Learned estimates of DFT results for real and hypothetical materials (not first-principles results):

Formula & Functional & Remark & Mass per unit volume [g/cm^3] \\
\hline
In₂O₃–SiO₂–ZnO–HfO₂ glass (50.4 mol% In₂O₃, 31.6 mol% SiO₂, 13.5 mol% ZnO, 4.5 mol% HfO₂) & ML-r2SCAN+rVV10 & a learned potential made the glass & 5.97 \\
La₂O₃–Li₂O glass (91 mol% La₂O₃, 9 mol% Li₂O) & ML-r2SCAN+rVV10 & a learned potential made the glass & 6.06 \\
Co₇₆Zr₂₄ glass (at.%) & ML-r2SCAN meta-GGA & a learned potential made the glass & 8.21 \\
Al₀.₆₈Mg₀.₂₁B₀.₁₁O₁.₁N₀.₁₉ glass & ML-r2SCAN+rVV10 & a learned potential made the glass & 2.94 \\
SnO₂–Ga₂O₃–HfO₂–SiO₂ glass (68.1 mol% SnO₂, 8.1 mol% Ga₂O₃, 11.9 mol% HfO₂, 11.9 mol% SiO₂) & ML-r2SCAN+rVV10 & a learned potential made the glass & 6.28 \\
La₂O₃–HfO₂–Al₂O₃–TiO₂ glass (22.6 mol% La₂O₃, 38.4 mol% HfO₂, 14.4 mol% Al₂O₃, 24.7 mol% TiO₂) & ML-r2SCAN+rVV10 & a learned potential made the glass & 6.25 \\
Ni₈₈Ta₅P₇ glass (at.%) & ML-r2SCAN meta-GGA & a learned potential made the glass & 9.48 \\
HfO₂–Al₂O₃–ZrO₂–TiO₂ glass (57.3 mol% HfO₂, 17 mol% Al₂O₃, 19.9 mol% ZrO₂, 5.8 mol% TiO₂) & ML-r2SCAN+rVV10 & a learned potential made the glass & 7.05 \\
Ti₂₂As₄₃Se₃₅ glass (at.%) & ML-r2SCAN+rVV10 & a learned potential made the glass & 4.59 \\
HfO₂–TiO₂–Al₂O₃–ZrO₂ glass (67.7 mol% HfO₂, 18 mol% TiO₂, 5.8 mol% Al₂O₃, 8.5 mol% ZrO₂) & ML-r2SCAN+rVV10 & a learned potential made the glass & 7.76 \\
amorphous Ni56Cu16Ca17Zr11 & ML-r2SCAN meta-GGA & a learned potential made the glass & 6.51 \\
Sn₅₁Te₂₇S₂₂ glass (at.%) & ML-r2SCAN+rVV10 & a learned potential made the glass & 5.40 \\
amorphous Si12Sb4Te84 & ML-r2SCAN+rVV10 & a learned potential made the glass & 5.29 \\
SrO–GeO₂–Ga₂O₃ glass (57.3 mol% SrO, 34.6 mol% GeO₂, 8.1 mol% Ga₂O₃) & ML-r2SCAN+rVV10 & a learned potential made the glass & 4.58 \\
Al₀.₄₇Si₀.₃Zr₀.₁₉Hf₀.₀₄O₁.₄N₀.₂₅ glass & ML-r2SCAN+rVV10 & a learned potential made the glass & 3.77 \\
amorphous Al62Zr38 oxide & ML-r2SCAN+rVV10 & a learned potential made the glass & 4.21 \\
TiO₂–WO₃ glass (86 mol% TiO₂, 14 mol% WO₃) & ML-r2SCAN+rVV10 & a learned potential made the glass & 4.44 \\
W₀.₇₁Ca₀.₂₉O₀.₈₅N₁.₀₄ glass & ML-r2SCAN+rVV10 & a learned potential made the glass & 6.91 \\
Si₁₅Sb₂₉Te₅₆ glass (at.%) & ML-r2SCAN+rVV10 & a learned potential made the glass & 5.22 \\
Co₇₇Mg₁₉Ga₄ glass (at.%) & ML-r2SCAN meta-GGA & a learned potential made the glass & 7.02 \\
SiO₂–P₂O₅–CaO glass (72 mol% SiO₂, 24.2 mol% P₂O₅, 3.7 mol% CaO) & ML-r2SCAN+rVV10 & a learned potential made the glass & 2.37 \\
ZnO–SnO₂–WO₃ glass (52 mol% ZnO, 37 mol% SnO₂, 11 mol% WO₃) & ML-r2SCAN+rVV10 & a learned potential made the glass & 6.34 \\
Si₀.₅₄Al₀.₂₈La₀.₁₈O₀.₈₃N₀.₆₃ glass & ML-r2SCAN+rVV10 & a learned potential made the glass & 3.74 \\
Fe₆₈Si₇B₂₅ glass (at.%) & ML-r2SCAN meta-GGA & a learned potential made the glass & 6.99 \\